Estimates for ideal, clean interfaces

| formula | method | work of separation [J/m²] |
|---|---|---|
| Pm-3m YZn(111) on Pmmn CuTe(001) | ML-r2SCAN+rVV10 | 1.8 |
| Im-3m Ra(100) on Pm-3m VIr3(110) | ML-r2SCAN+rVV10 | 2.1 |